Within ML-r²SCAN+rVV10, RuK₂Br₂F₄ in Fmmm, #69 is found to have an effective mass of a hole (m*_h) of 3.8 m_0.
Within ML-HSE06 with spin–orbit coupling, the interface of In₀.₁₈₇₅Al₀.₁₂₅Ga₀.₆₈₇₅P with MgS on ZnSe(001) (remark: this method failed a lab check) is found to have a conduction-band edge of MgS above that of In₀.₁₈₇₅Al₀.₁₂₅Ga₀.₆₈₇₅P of 0.32 eV.
Within ML-r²SCAN+rVV10 with HSE06 band edges, a ThTe(111) contact to PtS₂(0001) (remark: this method failed a lab check) is found to have a Φ_Bn of 0.67 eV.
Within ML-r²SCAN+rVV10, BiAg₂Mg₂(201) in P4/mbm, #127 is found to have a workfunction of 4.03 eV.
Within ML-r²SCAN, Ir₂Pd₂Er in P3̄m1, #164 is found to have a bulk resistivity at room temperature of 24.1 μΩ cm.
TcRe₃Co₂₄Zn₅Mn₁₅ in Pm3̄m, #221 was studied in ML-r²SCAN, where its formation energy equals -0.06 eV atom⁻¹.
Within ML-r²SCAN, Pd₃Ca₅(101) in I4/mcm, #140 is found to have a surface energy σ of 0.72 J/m².
Within ML-HSE06, SnCuRhZr in F4̄3m, #216 is found to have a predicted VBM–CBM gap of 0.00 eV.
LiB2N2H11 in P21/c was studied in ML-r²SCAN+rVV10, where its predicted VBM–CBM gap equals 6.26 eV.
the interface of Al₀.₅Ga₀.₅As₀.₆₂₅P₀.₃₇₅ with Al₀.₄₃₇₅Ga₀.₅₆₂₅As on ZnSe(001) was studied in ML-HSE06 with spin–orbit coupling (remark: this method failed a lab check), where its valence-band edge of Al₀.₅Ga₀.₅As₀.₆₂₅P₀.₃₇₅ above that of Al₀.₄₃₇₅Ga₀.₅₆₂₅As equals -0.17 eV.
V₆Fe₃Sb₈Ru₂W in Fmm2, #42 was studied in ML-r²SCAN, where its bare plasma frequency ω_pl equals 1.34 eV.
Within ML-r²SCAN, RhGa on InAlAs2(110) is found to have a γ_int of 0.85 J/m².
The (101) surface of LaY2ScO in P4/mmm was studied in ML-r²SCAN, where its surface energy σ equals 1.10 J/m².
non-crystalline Zn₁₂.₈Si₁₀.₅Te₉Hf₅.₃O₆₂.₄ was studied in ML-r²SCAN+rVV10 (remark: a learned potential made the glass), where its density (d) equals 5.18 g/cm^3.
Within ML-r²SCAN+rVV10, monolayer BiOBr on 1T-TaSe2 is found to have an unrelaxed interfacial cleavage energy of 0.23 J/m².
Within ML-r²SCAN+rVV10, the RhSi(110)–Ir(001) interface (remark: this method failed a lab check) is found to have an interfacial work of separation of 4.49 J/m².
One silicon and one yttrium atom with their lattice sites swapped in YLu₂SiC in Cmcm, #63 (charge: 0) was studied in ML-r²SCAN, where its close anti-site pair energy equals 5.32 eV.
non-crystalline La₃₅.₆Ge₇.₈O₃₁.₇N₂₄.₉ was studied in ML-r²SCAN+rVV10 (remark: a learned potential made the glass), where its elastic modulus equals 74 GPa.
A Se vacancy in IrGeSe in P2₁/c, #14 (Δμ at the growth limit of lowest defect ΔH_f) was studied in ML-r²SCAN with HSE06 band edges (remark: further charges may be stable), where its midgap formation energy equals 2.57 eV.
F on O's site in BaGa2Si2O8 in C2/c was studied in ML-DD-RSH-CAM (remark: further charges may be stable), where its (+/0) CTL above the VBM equals 6.49 eV.
Pt₂BaSe₄ in P2₁/m, #11 was studied in ML-r²SCAN (remark: without LO-TO splitting), where its ω_max(Γ) equals 262 cm-1.
Within ML-r²SCAN, Yb₅Si₃Ni₅As₂ in P6₃/mmc, #194 is found to have a bulk resistivity at room temperature of 44.0 μΩ cm.
Ni₆MgNa₂P₂O₁₇ in Pbcm, #57 was studied in ML-r²SCAN+U, where its effective mass of a hole (m*_h) equals 5.7 m_0.
a Mg₂La contact to AlGaAs₂(001) was studied in ML-r²SCAN, where its γ_int equals -1.21 J/m².
NbScO₃S in P2₁/c, #14 was studied in ML-r²SCAN+rVV10, where its formation energy equals -2.90 eV atom⁻¹.
Substitutional Cl on the O site in NbLaO₄ in P2₁/c, #14 was studied in ML-r²SCAN with HSE06 band edges (remark: further charges may be stable), where its (+/0) CTL above the VBM equals 4.07 eV.
Within ML-r²SCAN+rVV10 with HSE06 band edges, a ZrC(100) contact to Li₂CeP₂(0001) (remark: this method failed a lab check) is found to have a Φ_Bn of 0.56 eV.
SnSr₂GeN in P2₁/m, #11 was studied in ML-r²SCAN+rVV10, where its shear modulus μ equals 25.7 GPa.
AgHfVO5 in R3 was studied in ML-r²SCAN, where its orientation-averaged linear expansion coefficient α(300 K) equals 5.7 10⁻⁶/K.
Within ML-r²SCAN with HSE06 band edges, Nb3In on c-BN(001) (remark: this method failed a lab check) is found to have a Φ_Bn of 3.42 eV.
Within ML-HSE06 with spin–orbit coupling, the interface of GaAs with Zn₀.₆₂₅Mg₀.₃₇₅Se₀.₁₈₇₅Te₀.₈₁₂₅ on In₀.₅Al₀.₅As₀.₃₇₅P₀.₆₂₅(001) (remark: this method failed a lab check) is found to have a conduction-band edge of Zn₀.₆₂₅Mg₀.₃₇₅Se₀.₁₈₇₅Te₀.₈₁₂₅ above that of GaAs of 0.73 eV.
Within ML-r²SCAN with HSE06 band edges, substitutional Li on the Hg site in HgAg₂GeS₄ in Pc, #7 (Δμ at the growth limit of lowest defect ΔH_f) (remark: further charges may be stable) is found to have a midgap formation energy of 0.15 eV.